Hf(10-10)/monolayer BiOBr contact by ML-r2SCAN+rVV10 => unrelaxed work of separation 1.06 J/m²
Cs3K8RbGa4As8 [Cmm2] by ML-r2SCAN meta-GGA => formation energy -0.62 eV per atom
orthorhombic BiCu(SO4)(OH)3 [#62] by ML-r2SCAN+U (remark: without LO-TO splitting) => highest zone-center phonon frequency 3738 cm⁻¹
CaZnSe2 [P3m1] by ML-HSE06 hybrid DFT => estimated band gap 2.16 eV